Surrogate-model predictions for possibly hypothetical materials:

LaAsTe(001) (Pnma) grown on MgSiAs2(101) (I-42d), lattice match 2 | ML-r²SCAN+rVV10 with HSE06 band edges | barrier height for holes going from LaAsTe to MgSiAs2: 0.5 eV
Sm2O2Se(01-11) (P-3m1) grown on Sb2Te3(0001) (R-3m) | ML-r²SCAN+rVV10 with HSE06 band edges (remark: 4f levels left out) | barrier height for holes going from Sm2O2Se to Sb2Te3: -0.4 eV
Fm-3m MgO(100) on I41/amd YVO4(100) | ML-r²SCAN+rVV10 with HSE06 band edges | barrier height for holes going from MgO to YVO4: 1.6 eV
R-3m Al4C3(0001) on P42/mnm SnO2(100) | ML-r²SCAN+rVV10 with HSE06 band edges | barrier height for holes going from Al4C3 to SnO2: 3.0 eV
6H SiC(0001)B grown on Bi2SiO5(110) (Cmc21) | ML-r²SCAN+rVV10 with HSE06 band edges | barrier height for holes going from SiC to Bi2SiO5: 1.7 eV
Mg4Ta2O9(0001) (P-3c1) grown on TlSe(110) (I4/mcm) | ML-r²SCAN+rVV10 with HSE06 band edges | barrier height for holes going from Mg4Ta2O9 to TlSe: -2.5 eV
InGaO3(0001) (P63/mmc) grown on MgO(100) (Fm-3m) | ML-r²SCAN+rVV10 with HSE06 band edges | barrier height for holes going from InGaO3 to MgO: -1.4 eV
CaZrO3(001) (Pnma) grown on BeS(110) (F-43m) | ML-r²SCAN+rVV10 with HSE06 band edges | barrier height for holes going from CaZrO3 to BeS: -2.0 eV
CsGeI3(11-20) (R3m) grown on 4H SiC(11-20) | ML-r²SCAN+rVV10 with HSE06 band edges | barrier height for holes going from CsGeI3 to SiC: 1.5 eV
K2PtCl4(100) (P4/mmm) grown on KMgH3(110) (Pm-3m) | ML-r²SCAN+rVV10 with HSE06 band edges | barrier height for holes going from K2PtCl4 to KMgH3: -0.4 eV
Ba3Nb2O8(0001) (R-3m) grown on ScCl3(0001) (R-3) | ML-r²SCAN+rVV10 with HSE06 band edges | barrier height for holes going from Ba3Nb2O8 to ScCl3: 3.0 eV
InGaAs2(100) (P-4m2) [zincblende (110)] grown on Ba3GeO(010) (Pnma) | ML-r²SCAN+rVV10 with HSE06 band edges | barrier height for holes going from InGaAs2 to Ba3GeO: -0.5 eV